Estimates, from a fitted model

Columns: ML-estimated thermal conductivity k [W/(m K)]; ML-estimated melting point [kelvin]
monoclinic CaErCuF7 (C2/c), 1.80 1300
CaZrAs2, 5.4 2100
LaCoSeO, 2.55 1700
Cs2Se, 0.78 920
CaSi2O2(AsO4)2, 3.61 1400
KTl3O5, 2.53 1200
Te1.8WSe0.2, 6.1 1400
FeSnS3, 2.54 1200